# Machine-learning estimates for real and hypothetical materials

Task: estimate the ML-r²SCAN result for ZrNiRhAl (space group F-43m).
Answer: plasmonic quality −ε1/ε2 at 633 nm 0.00

Q: What does ML-r²SCAN give for Hf2Mg6Ti3V (space group P-31m)?
A: The plasmonic quality −ε1/ε2 at 633 nm is 0.18.

Q: What does ML-r²SCAN give for rhombohedral Mg4 Ni2 Ru3 (space group R-3m)?
A: The plasmonic quality −ε1/ε2 at 633 nm is 0.22.

Q: What does ML-r²SCAN give for orthorhombic Fe1 Ir1 Mo1 Ti2 V6 (space group Cmm2)?
A: The plasmonic quality −ε1/ε2 at 633 nm is 0.09.

Task: estimate the ML-r²SCAN result for tetragonal Al4 Ca2 In1 Ir3 (space group P-4m2).
Answer: plasmonic quality −ε1/ε2 at 633 nm 0.42

Q: What does ML-r²SCAN give for DyTiCSb (space group P-3m1)?
A: The plasmonic quality −ε1/ε2 at 633 nm is 0.08.

Q: What does ML-r²SCAN give for orthorhombic Ge2 In6 Sb1 Ti15 (space group Pmmm)?
A: The plasmonic quality −ε1/ε2 at 633 nm is 0.05.

Task: estimate the ML-r²SCAN result for orthorhombic Au1 Bi1 Nb6 (space group Cmcm).
Answer: plasmonic quality −ε1/ε2 at 633 nm 0.06

Task: estimate the ML-r²SCAN result for rhombohedral Lu1 O2 Sr1 (space group R-3m).
Answer: plasmonic quality −ε1/ε2 at 633 nm 2.26

Q: What does ML-r²SCAN give for TiHf2Zn3 (space group P63/mmc)?
A: The plasmonic quality −ε1/ε2 at 633 nm is 0.11.

Q: What does ML-r²SCAN give for rhombohedral Al1 Cu6 Ir3 Lu6 Zn10 (space group R-3m)?
A: The plasmonic quality −ε1/ε2 at 633 nm is 0.58.

Task: estimate the ML-r²SCAN result for cubic Fe1 Ge1 Rh2 (space group Fm-3m).
Answer: plasmonic quality −ε1/ε2 at 633 nm 0.00

Q: What does ML-r²SCAN give for orthorhombic Ag6 Au5 Sb1 (space group Immm)?
A: The plasmonic quality −ε1/ε2 at 633 nm is 1.40.

Q: What does ML-r²SCAN give for triclinic Co2 Ga7 In2 Mn3 Zr2 (space group P-1)?
A: The plasmonic quality −ε1/ε2 at 633 nm is 0.01.

Task: estimate the ML-r²SCAN result for In4Co3Ir3C2 (space group P4mm).
Answer: plasmonic quality −ε1/ε2 at 633 nm 0.04

Q: What does ML-r²SCAN give for hexagonal Ca1 Cu1 Ni4 (space group P-6m2)?
A: The plasmonic quality −ε1/ε2 at 633 nm is 0.39.

Task: estimate the ML-r²SCAN result for triclinic Ge1 La8 Pd3 Sb1 Sn3 (space group P1).
Answer: plasmonic quality −ε1/ε2 at 633 nm 0.00

Task: estimate the ML-r²SCAN result for HfZr7ZnNiOs5 (space group Pmmm).
Answer: plasmonic quality −ε1/ε2 at 633 nm 0.01

Q: What does ML-r²SCAN give for tetragonal Ni1 Pd5 Ti4 (space group P4/mmm)?
A: The plasmonic quality −ε1/ε2 at 633 nm is 0.14.

Task: estimate the ML-r²SCAN result for Li6Cu7 (space group R-3m).
Answer: plasmonic quality −ε1/ε2 at 633 nm 2.06

Q: What does ML-r²SCAN give for Sr2Cu3InGe4 (space group P-4m2)?
A: The plasmonic quality −ε1/ε2 at 633 nm is 0.01.

Q: What does ML-r²SCAN give for Sn3Zn2 (space group P4/mbm)?
A: The plasmonic quality −ε1/ε2 at 633 nm is 1.77.

Task: estimate the ML-r²SCAN result for orthorhombic Mg5 Sc6 Sr3 (space group Immm).
Answer: plasmonic quality −ε1/ε2 at 633 nm 0.50

Q: What does ML-r²SCAN give for monoclinic C1 Ca2 In2 Sr1 Zn2 (space group P2_1/c)?
A: The plasmonic quality −ε1/ε2 at 633 nm is 0.21.

Q: What does ML-r²SCAN give for Yb3HfPb3Au2 (space group Fmm2)?
A: The plasmonic quality −ε1/ε2 at 633 nm is 0.07.

Q: What does ML-r²SCAN give for orthorhombic Ag1 Ni4 Sn1 (space group Cmmm)?
A: The plasmonic quality −ε1/ε2 at 633 nm is 0.45.

Q: What does ML-r²SCAN give for monoclinic Ba3 Cu2 Ni3 Pt1 (space group C2/m)?
A: The plasmonic quality −ε1/ε2 at 633 nm is 0.06.

Q: What does ML-r²SCAN give for monoclinic Au1 Hf4 Sb1 (space group C2/m)?
A: The plasmonic quality −ε1/ε2 at 633 nm is 0.01.

Task: estimate the ML-r²SCAN result for trigonal Pt2 Rh1 Sr6 (space group P-31m).
Answer: plasmonic quality −ε1/ε2 at 633 nm 0.31

Task: estimate the ML-r²SCAN result for trigonal Au3 Fe6 Ga2 In1 (space group P3m1).
Answer: plasmonic quality −ε1/ε2 at 633 nm 0.33

Task: estimate the ML-r²SCAN result for tetragonal Ag1 Cu2 Ni3 Rh2 Sn8 (space group P4/mmm).
Answer: plasmonic quality −ε1/ε2 at 633 nm 0.34

Q: What does ML-r²SCAN give for rhombohedral Hf1 La2 N2 (space group R-3m)?
A: The plasmonic quality −ε1/ε2 at 633 nm is 0.36.